At the ML-HSE level, Nd4Ti3O12 [R-3] (remark: 4f levels left out) shows a predicted band gap of 4.6 eV.
According to ML-HSE, K3BiBr6 [P2_1/c] has a predicted band gap of 4.4 eV.
At the ML-r2SCAN with HSE06 band edges level, H at an interstitial site (H_i) in Pd2B24C [P-4n2] (remark: further charges may be stable) shows a transition level above valence band (+1/0) of 1.8 eV.
At the ML-r2SCAN+rVV10 with HSE06 band edges level, monolayer WSe2 on Ru(10-10) (remark: this method failed a lab check) shows an electron barrier of 0.9 eV.